Values estimated by a neural network for known or invented materials

Compound & Method & Remark & Band offset CBM(second layer) − CBM(first layer) [eV] \\
\hline
interface of Ge₀.₀₃₁₂₅Si₀.₉₆₈₇₅ with Ge₀.₁₂₅Si₀.₈₇₅, coherently strained to (110)-oriented Ge & ML-HSE06 + spin-orbit coupling & this method failed a lab check & 0.06 \\
interface of Ge with Hg₀.₃₁₂₅Zn₀.₆₈₇₅S₀.₆₈₇₅Se₀.₃₁₂₅, coherently strained to (001)-oriented Si & ML-HSE06 + spin-orbit coupling & this method failed a lab check & -0.44 \\
interface of Ga₀.₄₃₇₅Al₀.₅₆₂₅Sb with Al₀.₆₂₅Ga₀.₃₇₅As₀.₀₆₂₅Sb₀.₉₃₇₅, coherently strained to (001)-oriented InAs₀.₆₂₅P₀.₃₇₅ & ML-HSE06 + spin-orbit coupling & this method failed a lab check & 0.02 \\
AlP/AlAs0.875P0.125 on In0.375Ga0.625As(001) & ML-HSE06 + spin-orbit coupling & this method failed a lab check & 0.33 \\
interface of Al₀.₉₃₇₅In₀.₀₆₂₅N with Ga₀.₅Al₀.₅N, coherently strained to (0001)-oriented ZnO & ML-HSE06 + spin-orbit coupling & this method failed a lab check & -0.41 \\
interface of Al₀.₅₆₂₅Ga₀.₄₃₇₅As₀.₄₃₇₅P₀.₅₆₂₅ with Ga₀.₈₁₂₅Al₀.₁₈₇₅As, coherently strained to (110)-oriented GaAs & ML-HSE06 + spin-orbit coupling & this method failed a lab check & -0.03 \\
interface of Al₀.₄₃₇₅In₀.₅₆₂₅As with In₀.₀₆₂₅Al₀.₉₃₇₅As₀.₃₁₂₅Sb₀.₆₈₇₅, coherently strained to (001)-oriented InP & ML-HSE06 + spin-orbit coupling & this method failed a lab check & 0.49 \\
interface of CdTe₀.₃₁₂₅S₀.₆₈₇₅ with GaSb, coherently strained to (110)-oriented GaSb & ML-HSE06 + spin-orbit coupling & this method failed a lab check & 0.56 \\